Estimated by a model fitted to DFT

- wurtzite GaN, substitutional Al on the Ga sublattice next to substitutional Cu on the Ga sublattice: ML-predicted HSE06 binding energy of the 0 complex 0.04 eV